crystal; symmetry; system; functional; surface energy [J/m2]
MgHfO3; R-3; (10-17) surface; ML-r²SCAN+rVV10; 1.5
triclinic C7H9NO2S(13-4) slab; No. 1; -; ML-r²SCAN+rVV10; 0.1
trigonal CeZr6Ti16NpO48(11-20) slab; No. 162; -; ML-r2SCAN meta-GGA; 1.1
tetragonal CuBe(001) slab; No. 129; -; ML-r2SCAN meta-GGA; 1.9